Machine-learned estimates follow: all values approximate what the named method would give, and none is a calculation or measurement. Some random noise has been added.

Density functional theory with ML-r2SCAN puts the segregation energy (minimum dopant energy over interface sites minus its energy within the semiconductor) for Pd at an interstitial site at the interface between amorphous SiO1.22N0.52 and SiGe(001) (remark: an idealized interface; a learned potential made the glass) at -0.76 eV.
Estimated interfacial segregation energy for Pd at an interstitial site at an interface site in the Pt3In/Si(001) stack (remark: an idealized interface) (ML-r2SCAN): -1.5 eV.
If you need the bulk-to-interface transfer energy (dopant energy at the best interface site minus that in the semiconductor) for Al on a host lattice site at the buried interface of ScRh3-covered Si(001) (remark: an idealized interface), ML-r2SCAN gives -1.75 eV.
Note on substitutional Sn located at the Si(110)/Er boundary (remark: an idealized interface): bulk-to-interface transfer energy (dopant energy at the best interface site minus that in the semiconductor) with ML-r2SCAN is -0.3 eV.
In the case of interstitial Hf at the boundary between SiGe(001) and a film of Er5Si3 (remark: an idealized interface), the segregation energy (minimum dopant energy over interface sites minus its energy within the semiconductor) from ML-r2SCAN is -3.5 eV.
For a system consisting of the Al-on-Si substitution at the junction of amorphous Ga0.7La0.3O1.5 and Si(001) (remark: an idealized interface; a learned potential made the glass), the ML-r2SCAN bulk-to-interface segregation energy is -0.78 eV.
For the N_Ge substitutional defect at the buried interface of MnSi-covered Ge(001) (remark: an idealized interface), ML-r2SCAN gives the segregation energy per atom (most stable interface position minus a position inside the semiconductor) as about -2.0 eV.
Going by ML-r2SCAN, the dopant segregation energy (best interface site relative to the semiconductor interior, negative if the interface is preferred) for P occupying one Ge site placed at the ScAs-on-Ge(111) interface (remark: an idealized interface) should be -0.82 eV.
The table lists the ML-r2SCAN dopant segregation energy for a single Te atom replacing Si at the junction of GdSi2 (ThSi2 type) and Si(110) (remark: an idealized interface) as -2.8 eV.
The interface segregation energy obtained with ML-r2SCAN for the Be_Si substitutional defect at the interface of Si(001) with an overlayer of Rh (fcc) (remark: an idealized interface) is about -1.8 eV.
System: Te at a site normally held by Ge at the interface between In (body-centred tetragonal) and Ge(111) (remark: an idealized interface); functional: ML-r2SCAN; segregation energy (negative when the best interface site is more stable than a site inside the semiconductor): -1.9 eV.
For the bulk-to-interface segregation energy of an extra Ta atom between lattice sites at the junction of Mo3Ga and Si(111) (remark: an idealized interface), ML-r2SCAN yields -2.7 eV.
